Learned estimates of DFT results for possibly hypothetical materials

- amorphous Fe51Lu33Al16 oxynitride with 62% N: ML-r²SCAN with HSE06's shift (remark: a learned potential made the glass; this method failed a lab check) estimated E_Tauc 3.07 eV
- Sr2LaInSe5 (Cmc21): ML-r²SCAN and r²SCAN+rVV10 static relative permittivity 15.3
- Cs2B2Se7 (C2/c), (11-1) face: ML-DFT-r2SCAN ionization potential 4.59 eV
- SmZnSn (Amm2): ML-DFT-r2SCAN bulk modulus B 71 GPa
- Al (P63/mmc), dilute Mn solute: ML-DFT-r2SCAN ΔH_sol (elemental solute reference) -0.52 eV
- amorphous B57N25Pd12P6 oxide: ML-r²SCAN with HSE06's shift (remark: a learned potential made the glass; this method failed a lab check) estimated E_Tauc 4.12 eV
- Tm0.6Er0.4O1.5/SiGe gate stack: ML-r²SCAN with hybrid band edges (remark: a learned potential made the glass; this method failed a lab check; 4f levels left out) conduction band offset (Tm0.6Er0.4O1.5 relative to SiGe) 2.05 eV
- ordered Sn0.75Si0.25O2 (Immm): ML-r²SCAN, quasi-harmonic to first order mean linear thermal expansion coefficient at 300 K from r2SCAN 5.2 10⁻⁶/K